All values below are estimates from a machine-learned model of what the named method would give, not calculations or measurements. Some random noise has been added.

Q: What is the ML-hybrid DFT (HSE06) binding energy (positive if they attract) (between neutral defects) for the H(O)–P(O) complex in cuprite (Cu₂O)? A: about 0.38 eV.
For an extra titanium atom between lattice sites at the interface between CaAl2 and silicon(100) (remark: an idealized interface), we find the ML-DFT (r2SCAN) segregation energy per atom (most stable interface position minus a position inside the semiconductor) to be -0.7 eV.
Question: For the cadmium/silicon(111) heterointerface hosting an interstitial boron atom (remark: an idealized interface), what is the segregation energy (minimum dopant energy over interface sites minus its energy within the semiconductor) in ML-DFT (r2SCAN)? Answer: -1.86 eV.
The binding energy (positive if they attract) (between neutral defects) that ML-hybrid DFT (HSE06) assigns to a substitutional W impurity at the Ge site adjacent to a Zn interstitial defect in zinc-blende Si0.5Ge0.5 (an ordered alloy) is 1.8 eV.
Using ML-DFT (r2SCAN), we find that the segregation energy (energy change on moving the dopant from inside the semiconductor to its most stable interface site) for a substitutional aluminum atom at the interface of silicon(111) with an overlayer of Zr5Si3 (Mn5Si3 type) (remark: an idealized interface) is about -0.99 eV.
We report the ML-hybrid DFT (HSE06) binding energy for neutral defects (> 0 is attractive) for the Ta-Ta pair (Taᵢ–Taᵢ) in zincblende SiGe (an ordered alloy) as 0.8 eV.
The ML-hybrid DFT (HSE06) value of the E_bind (positive = bound) for neutral defects for a Sb(Ge)-Nb(i) pair in Ge is 0.6 eV.
For a Pd interstitial defect next to F substituting for O in zircon-type hafnium silicate, the ML-hybrid DFT (HSE06) pairing energy (neutral pair from neutral constituents, positive = bound) is 0.8 eV.
Note on A-type sesquioxide-type lanthanum oxide (0001) covered first with boron at an areal density of 5.6 nm^-2 and then with rhodium(001) (remark: this method failed a lab check: a work of adhesion's change between two substrates): work of separation with ML-r²SCAN+rVV10 is 1.8 J/m².
We consider the chlorine-scandium pair (Cl_{i}–Sc_{i}) in sinoite (Si2N2O), for which the ML-hybrid DFT (HSE06) association energy (energy released on pairing) for neutral defects is about 5.30 eV.
At the ML-hybrid DFT (HSE06) level, the pairing energy for neutral defects (positive means attraction) for the Ag_Si–B_i pair in ZrSiO4 (I41/amd) is about 7.4 eV.
For reference, the ML-DFT (r2SCAN) work of separation (relaxed separated slabs minus the joined interface, per unit area, with the impurity on its preferred side) for the copper(111)/aluminium diboride-type magnesium diboride (10-11) boundary decorated with boron at 7.4 atoms per nm² (remark: not checked against measurements) is about 2.42 J/m².
Within ML-r²SCAN+rVV10, the relaxed work of adhesion for an interface holding nitrogen impurities at 1.2e15 cm⁻² between potassium(110) and molybdenum disilicide-type tungsten disilicide (001) (remark: this method has passed no lab check, and failed one on pairs that react) comes to 1.5 J/m².
For the binding energy (neutral defects, isolated defects minus complex) for the S_O-Sn_Hf associate in monoclinic hafnium dioxide, the ML-hybrid DFT (HSE06) value is 1.1 eV.
